Calculated results with some random noise added

Calculations on Al on Hf's site next to Y on Hf's site in HfO2 [Pca21] with approximate HSE06 yield a transition level above valence band (0/-2) of 1.27 eV.
With approximate r2SCAN, we obtain for diffusion of the Se$_{Si}$-V$_{Si}$ complex in 4H-carborundum (1+ charge state, unpaired electrons: 1) a migration barrier (within the (0 0 1) plane) of 5.9 eV.